In place of calculations or measurements, all entries below give a machine-learned model's estimate of what the named method would yield. Some random noise has been added.

The ML-predicted HSE06 prediction for the binding energy (drop in energy from two distant neutral defects to one neutral pair) of an extra Hf atom between lattice sites next to Fe occupying one Sc site in bixbyite Sc2O3 is 5.43 eV.
We consider the nearest-neighbour configuration of a vacancy left by a missing O atom and Cl on the O sublattice in SnO2 (P42/mnm) (remark: all defects neutral), for which the ML-predicted HSE06 binding energy is 0.1 eV.
In the ML-predicted HSE06 description of one Si atom in place of a host In atom with F occupying one As site as its nearest neighbour in InGaAs2 (P-4m2), the binding energy (energy released when two neutral defects form a neutral pair) is about -0.1 eV.
For reference, the ML-predicted HSE06 binding energy (drop in energy from two distant neutral defects to one neutral pair) for a complex of Bi at a site normally held by O and Au substituting for Sc at nearest-neighbour separation in bixbyite Sc2O3 is 3.13 eV.
If ML-predicted HSE06 is used for AlN with the Sr-on-Al substitution sitting right next to the Ag interstitial, the resulting binding energy (separated minus paired, all defects neutral) is about 5.0 eV.
Result for SnO2 with Se at a site normally held by O sitting right next to Bi on the Sn sublattice, ML-predicted HSE06 level, binding energy (neutral pair relative to its separate neutral parts, positive if bound): 0.3 eV.
The defect-pair binding energy that ML-predicted HSE06 assigns to the Na interstitial and the Sb_Se substitutional defect side by side in WSe2 (P63/mmc) (remark: all defects neutral) is 1.5 eV.
This section concerns one Al atom in place of a host Ga atom in the first coordination shell of one H atom in place of a host As atom in zinc-blende GaAs (remark: all defects neutral), whose pairwise binding energy in ML-predicted HSE06 is about 0.3 eV.
Checked the ML-predicted HSE06 complex binding energy (sum of the two neutral formation energies minus that of the neutral pair) for the Ta_Si substitutional defect directly beside the Cu interstitial in 4H-SiC and got about 0.6 eV.
ML-predicted HSE06 pair dissociation energy (energy needed to split the neutral pair into isolated neutral defects) for one Ag atom in an interstitial position and La at a site normally held by Ca in adjacent positions in the fluorite CaF2 lattice: 0.63 eV.
Property: defect binding energy (pair and separate parts all uncharged, positive means bound); system: a complex of substitutional Br on the As site and the Au-on-Al substitution at nearest-neighbour separation in AlAs (F-43m); ML-predicted HSE06 value: 2.69 eV.
For the binding energy (drop in energy from two distant neutral defects to one neutral pair) of Mg substituting for Ga in the first coordination shell of substitutional Zn on the Ga site in GaP (F-43m), ML-predicted HSE06 yields 0.53 eV.
Going by ML-predicted HSE06, the pair binding strength (energy by which the neutral pair lies below its separate neutral constituents) for the O monovacancy and the V_O defect in adjacent positions in the cuprite Cu2O lattice should be 0.6 eV.
Evaluating the binding energy (cost of moving the two defects far apart, all species neutral) for Na at a site normally held by Cd and a vacancy on the Cd sublattice on neighbouring sites in zinc-blende CdTe with ML-predicted HSE06 gives 0.3 eV.
The ML-predicted HSE06 result for the neutral-pair binding energy (positive when the pair is more stable than its separate neutral parts) of the Au interstitial and the Na-on-B substitution side by side in BN (P63/mmc) is 3.70 eV.
